Predictions of a model fitted to DFT for materials that may not exist

ML-HSE06 predicts that monoclinic SrUAl$_2$O$_7$ in No. 8 has an electron effective mass m* of 24.9 mₑ.
ML-r2SCAN gives cubic Sr$_2$IrTaO$_6$ in No. 225 an electron effective mass m* of 0.49 mₑ.
ML-r2SCAN+rVV10 gives monoclinic ZnPtCl$_6$ in No. 5 an electron effective mass m* of 2.69 mₑ.
ML-r2SCAN+rVV10 predicts that tetragonal CuAlAs$_4$ in No. 76 has an electron effective mass m* of 0.43 mₑ.